formula, space group, functional, energy separation between the two highest valence bands [eV]
rhombohedral MgSi(BO₃)₂, R3̄, ML-r2SCAN, 0.016
orthorhombic C₅H₉AlN₂O₈, C222₁, ML-r2SCAN+rVV10, 0.001
monoclinic C₁₂H₁₂Pb₂CdZr₂, C2/c, ML-r2SCAN+rVV10, 0.037
rhombohedral Tl₂BaCr₂O₈, R3̄m, ML-r2SCAN, 0.438
rhombohedral BaCdBiSbO₆, R3, ML-r2SCAN, 0.779
cubic Al₈SbP₇, F4̄3m, ML-r2SCAN, 0.000
orthorhombic Li₂GeN₂, Ibam, ML-r2SCAN, 0.265
monoclinic Na₅AuBr₂Cl₄, C2, ML-r2SCAN+rVV10, 0.084
orthorhombic RbSrBr₃, Pnma, ML-r2SCAN+rVV10, 0.000
monoclinic C₁₂H₁₂Br₂ZnN₂, C2/c, ML-r2SCAN+rVV10, 0.002
tetragonal Cs₃Mg₂F₇, I4/mmm, ML-r2SCAN, 0.001
tetragonal In₂MoS₆, P4₂/mnm, ML-r2SCAN, 0.027
tetragonal Ca₂ZnWN₄, I4̄2m, ML-r2SCAN, 0.172
triclinic C₁₅H₁₃NaN₂OS₂, P1̄, ML-r2SCAN+rVV10, 0.038
triclinic C₂₈H₃₂B₂P₈O₂S₄Mo, P1̄, ML-r2SCAN+rVV10, 0.153
orthorhombic TeH₁₈C₂₀Se, Cmc2₁, ML-r2SCAN+rVV10, 0.003